Rough figures, taken from calculations and perturbed at random.

The approximate r²SCAN result for the binding energy of the solute-vacancy pair (positive when bound) of V_{W}-mediated Ru_{W} diffusion in W is 0.50 eV.
We report the approximate r²SCAN binding energy of the solute-vacancy pair (positive when bound) for In migration by the vacancy mechanism in Ru (P63/mmc, hcp, on Ru's site, paired with a vacancy of Ru) as about 0.5 eV.
Approximate r²SCAN | V_{Rh}-mediated Ta_{Rh} diffusion in Rh | binding energy of the solute-vacancy pair (positive when bound) | about 0.0 eV
According to approximate r²SCAN, the binding energy of the solute-vacancy pair (positive when bound) for V_{Rh}-mediated Pd_{Rh} diffusion in Rh equals 0.1 eV.
If you need the binding energy of the solute-vacancy pair (positive when bound) for V_{Pt}-mediated Al_{Pt} diffusion in Pt, approximate r²SCAN gives about 0.0 eV.
For reference, the approximate r²SCAN binding energy of the solute-vacancy pair (positive when bound) for V_{Ru}-mediated Zn_{Ru} diffusion in Ru is 0.26 eV.
This section concerns V_{Ni}-mediated Ti_{Ni} diffusion in Ni, whose binding energy of the solute-vacancy pair (positive when bound) in approximate r²SCAN is 0.1 eV.
Applied to V_{Ta}-mediated Mo_{Ta} diffusion in bcc Ta (Im-3m), approximate r²SCAN gives the binding energy of the solute-vacancy pair (positive when bound) as about 0.05 eV.
